Surrogate-model predictions for possibly hypothetical materials (not simulated directly).

## TiWN3 (space group C2/m)
ML-r2SCAN, quasi-harmonic to first order results
mean linear thermal expansion at 300 K by r2SCAN: 5 10⁻⁶/K

## C12H14BiBr5N2 (space group P2_1)
ML-r2SCAN, quasi-harmonic to first order results
mean linear thermal expansion at 300 K by r2SCAN: 22 10⁻⁶/K

## TaBi2AsO8 (space group Cm)
ML-r2SCAN, quasi-harmonic to first order results
mean linear thermal expansion at 300 K by r2SCAN: 8 10⁻⁶/K

## MgTb4Si6Zn6 (space group Im-3m)
ML-r2SCAN, quasi-harmonic to first order results
mean linear thermal expansion at 300 K by r2SCAN: 14 10⁻⁶/K

## Ge5Ga3 (space group I4/mcm)
ML-DFT (r2SCAN) results
mean linear thermal expansion at 300 K: 13 ppm/K

## Ag2CdSnS4 (space group P4_12_12)
ML-DFT (r2SCAN) results
mean linear thermal expansion at 300 K: 7 ppm/K

## Pd2PtBi4 (space group C2/m)
ML-DFT (r2SCAN) results
mean linear thermal expansion at 300 K: 14 ppm/K

## HfTaOs2 (space group Fm-3m)
ML-DFT (r2SCAN) results
mean linear thermal expansion at 300 K: 6 ppm/K

## Ba11Ca2Cr2N12 (space group Pbcn)
ML-DFT (r2SCAN) results
mean linear thermal expansion at 300 K: 13 ppm/K

## Zr2NbIn (space group C2/m)
ML-r2SCAN, quasi-harmonic to first order results
mean linear thermal expansion at 300 K by r2SCAN: 9 10⁻⁶/K

## Zn3HgTe4 (space group P-43m)
ML-r2SCAN+rVV10 results
mean linear thermal expansion at 300 K: 8 ppm/K

## La3ScO6 (space group Imm2)
ML-r2SCAN, quasi-harmonic to first order results
mean linear thermal expansion at 300 K by r2SCAN: 8 10⁻⁶/K